1. aluminium fluoride [R-3c], point defect Alᵢ: ML-hybrid DFT (HSE06) (remark: further charges may be stable) E(+/0) - E_VBM 8.5 eV
2. TlLi₃Sr₄ [I4/mmm]: ML-DFT (PBEsol) ρ(300 K) 44 uOhm cm
3. Rh(111)/diamond-type C(001) interface: ML-r²SCAN+rVV10 with HSE06 band edges electron Schottky barrier 4.5 eV
4. Pt₃Te₄(110) surface [I-43m]: ML-RPBE RPBE ΔE_ads(*O) 1.7 eV
5. Nb2Te [P4/nmm], Te migration by the vacancy mechanism, path: the easiest: ML-r²SCAN+rVV10 on a learned potential's paths migration barrier E_m 1.5 eV
6. Ga₁₅Ag₁₆SbTe₈Se₂₄(1-32) surface [P1]: ML-DFT (r2SCAN) surface formation energy 0.3 J m-2
7. Al₃Be₃Te₂As₃Se [P1]: ML-DFT (r2SCAN) average LTC at room temperature excluding isotope scattering, from r2SCAN Boltzmann transport calculations 34 W/mK
8. AgO₂F₂ [P-1]: ML-r²SCAN+U+rVV10 hole effective mass m_h* 6 mₑ